Surrogate-model predictions

ML-predicted r²SCAN+rVV10 predicts that WC(10-10) covered by PtSb(10-10) has a work of separation of 1.52 J/m^2. ML-predicted r²SCAN+rVV10 gives ZrSi2(010) covered by CoSn(0001) a work of separation of 4.28 J/m^2. ML-predicted r²SCAN+rVV10 predicts that Fd-3m TiW(100) [bcc (100)] on C2/c LuNbO4(110) (remark: this method failed a lab check: work of separation) has a work of separation of 1.77 J/m^2. ML-predicted r²SCAN+rVV10 gives Fm-3m ThP(100) on Fm-3m Al(111) a work of separation of 1.35 J/m^2. ML-predicted r²SCAN+rVV10 gives TaTe4(100) covered by Ir(111) a work of separation of 1.5 J/m^2. ML-predicted r²SCAN+rVV10 gives Pt(001) on NbN(110) (rock salt structure) (remark: this method has passed no lab check, and failed one on pairs that react) a work of separation of 4.03 J/m^2. ML-predicted r²SCAN+rVV10 predicts that R-3m TlErS2(0001) on Fmmm Rb2P3(111) has a work of separation of 0.39 J/m^2. ML-predicted r²SCAN+rVV10 predicts that ScAs(100) covered by V3Si(110) has a work of separation of 2.53 J/m^2. ML-predicted r²SCAN+rVV10 predicts that In2Si2O7(110) covered by Nb(100) (remark: this method failed a lab check: work of separation) has a work of separation of 2.87 J/m^2. ML-predicted r²SCAN+rVV10 gives GeSe(100) covered by K3Sb(10-11) a work of separation of 0.55 J/m^2. ML-predicted r²SCAN+rVV10 predicts that Pt2Ge(10-10) covered by HfSi(110) has a work of separation of 3.59 J/m^2. ML-predicted r²SCAN+rVV10 gives ScPt3(111) covered by MgAg(100) a work of separation of 2.96 J/m^2. ML-predicted r²SCAN+rVV10 gives InPS4(100) covered by VIr3(111) (remark: this method failed a lab check: work of separation) a work of separation of 2.07 J/m^2. ML-predicted r²SCAN+rVV10 gives R-3m Ca2PI(10-14) on Pa-3 MgSe2(110) a work of separation of 0.95 J/m^2. ML-predicted r²SCAN+rVV10 gives Im-3m W(110) on Fd-3m HfMo2(100) a work of separation of 5.37 J/m^2. ML-predicted r²SCAN+rVV10 gives RuSb2(010) covered by RhSi(111) (remark: this method failed a lab check: work of separation) a work of separation of 2.88 J/m^2. ML-predicted r²SCAN+rVV10 gives a Ce(001) coating on BeO(10−10) (remark: this method failed a lab check: a work of adhesion's change between two substrates) a work of separation of 0.89 J/m^2. ML-predicted r²SCAN+rVV10 gives Pm-3m TaIr3(100) on Pm-3m LaPb3(100) a work of separation of 3.27 J/m^2. ML-predicted r²SCAN+rVV10 predicts that SrCaSn(001) covered by MgTiO3(0001) has a work of separation of 1.72 J/m^2. ML-predicted r²SCAN+rVV10 gives Li2O(111) covered by Ta2Ni(110) (remark: this method failed a lab check: work of separation) a work of separation of 1.61 J/m^2. ML-predicted r²SCAN+rVV10 predicts that BaSiN2(010) covered by HfSe3(101) has a work of separation of 0.48 J/m^2. ML-predicted r²SCAN+rVV10 gives BaF2(111) covered by K2Te(111) a work of separation of 0.21 J/m^2. ML-predicted r²SCAN+rVV10 gives Th2N2Te(103) covered by cubic ZrO2(110) a work of separation of 1.47 J/m^2. ML-predicted r²SCAN+rVV10 gives YIr2(110) covered by Ru2Si(100) a work of separation of 4.89 J/m^2. ML-predicted r²SCAN+rVV10 predicts that ZrS2(0001) covered by BiI3(0001) has a work of separation of 0.21 J/m^2. ML-predicted r²SCAN+rVV10 gives BaWO4(001) covered by CoB(210) (remark: this method failed a lab check: work of separation) a work of separation of 0.66 J/m^2. ML-predicted r²SCAN+rVV10 predicts that Tc(10-11) covered by NbO(100) has a work of separation of 4.81 J/m^2. ML-predicted r²SCAN+rVV10 gives Fe3C(010) covered by Ti6Ge5(110) a work of separation of 4.06 J/m^2. ML-predicted r²SCAN+rVV10 predicts that InSb(110) covered by BaAgSb(10-10) has a work of separation of 0.76 J/m^2. ML-predicted r²SCAN+rVV10 predicts that K2S(110) covered by FePt(100) (remark: this method failed a lab check: work of separation) has a work of separation of 1.26 J/m^2. ML-predicted r²SCAN+rVV10 predicts that rhombohedral LaAlO3(01-12) covered by LaCu2(0001) (remark: this method failed a lab check: work of separation) has a work of separation of 1.23 J/m^2. ML-predicted r²SCAN+rVV10 predicts that a Rh(001) coating on Sn-terminated Ti2SnC(0001) (remark: this method has passed no lab check, and failed one on pairs that react) has a work of separation of 4.31 J/m^2.